At the ML-r2SCAN level, AlLuLa2O6 [No. 215] (temperature: 300) shows an isotropic average of the lattice thermal conductivity tensor at 300 K without isotopic disorder (phonon Boltzmann equation, r2SCAN meta-GGA) of 4 W m⁻¹ K⁻¹.
At the ML-r2SCAN with HSE06 band edges level, a N-for-O substitution (N_O) in Bi14O36Se5 [No. 5] (remark: further charges may be stable) shows a (0/-1) CTL above the VBM of 1.2 eV.
According to ML-r2SCAN, Ni2Mn3Sc5As5 [No. 160] has an elastic shear modulus of 64 GPa.
At the ML-r2SCAN level, KSr4SiS4 [P-62c] shows an ε_inf of 4.8.
According to ML-r2SCAN+rVV10, Mg2BiSe3F [No. 187] has a conduction-band effective mass of 0.26 m_e.
At the ML-r2SCAN+rVV10 with HSE06 band edges level, Fm-3m SrCl2(110) on Fd-3m Si(100) shows an Ev(film) - Ev(substrate) of -3.8 eV.
At the ML-r2SCAN level, RhAlGa4Ni8Mn2 [No. 166] shows a ΔHf of -0.4 eV atom⁻¹.
According to ML-HSE06, VNi2S6 [No. 12] has an estimated energy gap of 0.0 eV.
At the ML-r2SCAN level, a (20-1) slab of Zn3RuLa3 [No. 12] shows a work function of 2.6 eV.
According to ML-r2SCAN+rVV10, C9H14Br5Cu2N [No. 2] has a valence-band hole effective mass of 9 m_e.
At the ML-r2SCAN level, Ta in Ni at 500 K shows a ΔG_seg (bulk → GB) of -0.5 eV.
According to ML-r2SCAN+rVV10, Ac2GaAlO6 [P4/mmm] has a total (electronic + ionic) dielectric constant of 30.